Crystal & Space group & Theory & Hole density-of-states effective mass [m_0] \\
\hline
monoclinic Cs$_{2}$Li$_{2}$Se$_{4}$Th & C2/m, #12 & ML-r²SCAN+rVV10 & 3.1 \\
orthorhombic Ca$_{2}$CdN$_{2}$ & Cmc2$_{1}$, #36 & ML-DFT (r2SCAN) & 2.7 \\
tetragonal Ag$_{2}$SiTe$_{4}$Zn & I-4, #82 & ML-DFT (r2SCAN) & 0.6 \\
rhombohedral BiLiTe$_{2}$ & R-3m, #166 & ML-DFT (r2SCAN) & 2.3 \\
triclinic InNa$_{3}$O$_{6}$Ta$_{2}$ & P-1, #2 & ML-DFT (r2SCAN) & 2.5 \\
cadmium gallium rhodium oxide (CdGaRhO$_{4}$) & P4$_{1}$22, tetragonal & ML-r²SCAN+U & 8 \\
trigonal BaCdTe$_{2}$ & P3m1, #156 & ML-r²SCAN+rVV10 & 1.5 \\
C6H12In4OV & P-1 & ML-r²SCAN+rVV10 & 9 \\
hexagonal CaCdHP & P6$_{3}$mc, #186 & ML-DFT (r2SCAN) & 1.0 \\
CuSi3O8 & P-1 & ML-DFT (r2SCAN) & 12 \\
Cu2PbO4 & Cmcm & ML-DFT (r2SCAN) & 4 \\
Mg4Mn2O7 & Cmce & ML-r²SCAN+U & 9 \\
orthorhombic C$_{11}$H$_{10}$Cl$_{2}$N$_{2}$O$_{9}$ & P2$_{1}$2$_{1}$2, #18 & ML-r²SCAN+rVV10 & 10 \\
triclinic Cr$_{3}$In$_{2}$O$_{24}$P$_{6}$Sc & P-1, #2 & ML-r²SCAN+U & 10 \\
Na2GeV2O7 & P-1 & ML-r²SCAN+U & 9 \\
monoclinic AuGaH$_{6}$Rb$_{2}$ & Cm, #8 & ML-DFT (r2SCAN) & 5 \\
triclinic C$_{13}$H$_{9}$MnN$_{2}$O$_{2}$S & P-1, #2 & ML-r²SCAN+rVV10 & 11 \\
PtIn2Se5 & C2/c & ML-r²SCAN+rVV10 & 1.8 \\
orthorhombic Ac$_{4}$AgCuO$_{8}$ & C222$_{1}$, #20 & ML-DFT (r2SCAN) & 2.8 \\
orthorhombic AlSiTe$_{2}$ & Pccm, #49 & ML-r²SCAN+rVV10 & 1.4 \\
orthorhombic K$_{3}$Nb$_{2}$O$_{9}$V & Cmm2, #35 & ML-DFT (r2SCAN) & 6 \\
cubic AsO$_{6}$Sr$_{2}$Yb & Fm-3m, #225 & ML-DFT (r2SCAN) & 5 \\
trigonal Au$_{2}$LuS$_{4}$Sc & P31m, #157 & ML-DFT (r2SCAN) & 1.1 \\
orthorhombic Cu$_{3}$O$_{3}$Y & Pnna, #52 & ML-DFT (r2SCAN) & 7 \\